Ta₂NiPt₅ (space group C2/c, #15) was studied in ML-r2SCAN, where its phonon-limited resistivity at 300 K equals 48 μΩ cm.
Within ML-r²SCAN+rVV10, Mg₄Sc₆Ti₂CuNi₃ (space group P3m1, #156) is found to have a formation energy of -0.17 eV/atom.
Within ML-HSE06 + spin-orbit coupling, the InAs₀.₇₅P₀.₂₅/In₀.₁₈₇₅Ga₀.₈₁₂₅Sb heterojunction, coherently strained to (001)-oriented InP (remark: this method failed a lab check) is found to have a hole barrier from the first layer into the second of -0.90 eV.
SnPd₅Au₂ (space group I4/mmm, #139) was studied in ML-r2SCAN, where its bulk modulus equals 167 GPa.
Pm-3m TiTc(110) on Cmcm InVO4(001), fit 2 was studied in ML-r²SCAN+rVV10 with HSE06 band edges (remark: this method failed a lab check), where its electron barrier equals 0.77 eV.
Within ML-r2SCAN, the interface between AgZn and Si(111), with segregated Ge is found to have an interface energy of 0.72 J/m².
Ni₄CuGa₃ (space group P2₁/m, #11) was studied in ML-r2SCAN, where its plasma frequency equals 5.17 eV.
Within ML-r²SCAN+rVV10, Sc₂Si₂O₇(110) (thortveitite structure) covered by Na(110) (remark: this method failed a lab check) is found to have a work of separation of 0.52 J/m².
the Ti₄AlN₂(130) surface (space group Cmcm, #63) was studied in an ML model of the study of adsorption in HSE06 (starting from r²SCAN's structures), where its adsorption energy of CO by HSE06 equals -2.60 eV.
CaOsPdGe₂ (space group Imm2, #44) was studied in ML-r²SCAN, quasi-harmonic to first order, where its mean linear thermal expansion at 300 K by r2SCAN equals 10.3 10⁻⁶/K.
TiSi(001) (FeB structure) covered by TiN(001) was studied in ML-r²SCAN+rVV10 (remark: this method failed a lab check), where its work of separation equals 1.73 J/m².
CaGd2O4 (space group Pnma) was studied in ML-HSE06+D3, where its predicted band gap equals 4.99 eV.